These calculated values have been blurred a little, so none is exact.

Turning to In_Si at the a-Ti0.33(Si,Ge)0.67/Si0.5Ge0.5 contact (sample 4, plane 3, site 2, neighbours: 1 Ge, 3 Si), the approximate r2SCAN (VASP, relaxed) shift in the Schottky barrier for electrons amounts to about 0.48 eV.
System: Sb_Si at the a-Ti0.50(Si,Ge)0.50/Si0.5Ge0.5 contact (sample 16, plane 5, site 1, neighbours: 3 Ge, 1 Si); functional: approximate r2SCAN (VASP, relaxed, spin orbit: False); shift in the Schottky barrier for electrons: about -1.05 eV.
Property: shift in the Schottky barrier for electrons; system: C for Si in the film (site 2, with 3 Ti and 2 Si as neighbours) at a contact of amorphous Ti0.33Si0.67 on Si, sample 3; approximate r2SCAN (VASP, relaxed) value: about 0.02 eV.
Property: shift in the Schottky barrier for electrons; system: wide sample 4 of the a-Ti0.50(Si,Ge)0.50/Si0.5Ge0.5 contact stack with Sb in place of Si in the film (site 22, coordination shell of 7 Ti, 1 Ge and 1 Si); approximate HSE06+SOC value: about -0.11 eV.
This section concerns Ga_Si at the a-Ti0.50(Si,Ge)0.50/Si0.5Ge0.5 contact (sample 2, plane 3, site 1, neighbours: 2 Ge, 2 Si), whose shift in the Schottky barrier for electrons in approximate r2SCAN (Ansatz, unrelaxed) is 0.31 eV.
Q: What is the approximate r2SCAN (VASP, relaxed) shift in the Schottky barrier for electrons for S for Si in plane 1 (site 3, with 6 Ti and 2 Si as neighbours) at a contact of amorphous Ti0.50Si0.50 on Si, sample 11? A: 0.18 eV.
The shift in the Schottky barrier for electrons that approximate HSE06 (VASP, unrelaxed, k points: 2) assigns to Ga_Si at the a-Ti0.33(Si,Ge)0.67/Si0.5Ge0.5 contact (sample 4, plane 3, site 2, neighbours: 1 Ge, 3 Si) is about 0.71 eV.
When B for Si in plane 1 (site 1, with 4 Si as neighbours) at a contact of amorphous Y0.33Si0.67 on Si, sample 4 is treated with approximate r2SCAN (VASP, relaxed, k points: 4), the shift in the Schottky barrier for electrons is about 0.26 eV.
Based on approximate HSE06+SOC, the shift in the Schottky barrier for electrons for substitutional S on Ge site 4 (2 Ti and 3 Ge neighbors) in layer 1 of the a-Ti0.50Ge0.50/Ge interface (sample 3) is estimated at -0.35 eV.
The approximate r2SCAN (VASP, relaxed, k points: 6) result for the shift in the Schottky barrier for electrons of B substituting for Si in plane 5 (site 1, 4 Si neighbors) at the a-Ti0.50Si0.50/Si interface, sample 3 is about 0.79 eV.
The shift in the Schottky barrier for electrons for substitutional Ga on Ge site 3 of plane 4, with 2 Ge and 2 Si nearest neighbors, in sample 1 of an amorphous Ti0.50(Si,Ge)0.50 contact to Si0.5Ge0.5, according to approximate r2SCAN (VASP, relaxed), is 0.7 eV.
Evaluating the shift in the Schottky barrier for electrons for substitutional Sn on Si site 1 (6 Ti and 2 Si neighbors) in the film of the amorphous Ti0.50Si0.50/Si contact (sample 11) with approximate HSE06 (Ansatz, unrelaxed) gives 0.1 eV.
